# Values estimated by a neural network for materials that may not exist

## PrSnC2(101) surface (space group #59)
ML-r²SCAN results
vacuum work function: 3.46 eV

## In0.125Al0.5Ga0.375As/AlP heterojunction, coherently strained to (001)-oriented GaP
ML-HSE06 with spin–orbit coupling results
remark: this method failed a lab check
CBO (second layer − the first layer): -0.36 eV